largely disordered Al3Ru on amorphous ZrO2 with 2 O/nm² between them / ML-r2SCAN (remark: a learned potential made the glass) / work per unit area to separate the interface without relaxation 3.38 J/m^2
ZnRh2Pt in P4/mmm / ML-r2SCAN / plasma energy 6.14 eV
a-Co72Nb12B16 / ML-r2SCAN (remark: a learned potential made the glass; the modulus is about 15% above a fully relaxed glass's) / Young's modulus (Y) 174 GPa
LuTi2O4N in Cmcm, (110) surface plane / ML-r2SCAN / γ_surf 0.98 J/m^2
PtVO5 in C2/c, single Pt ↔ V site swap, charge: 0 / ML-r2SCAN / close anti-site pair energy 1.72 eV
CrYP2 in Pmc21 / ML-r2SCAN / estimated band gap 0.00 eV
BiO2 in C2/m / ML-HSE06 / estimated band gap 2.15 eV
Ni2B/ZnO(10-10) interface / ML-r2SCAN / interfacial energy per unit area (γ_int) 1.69 J/m^2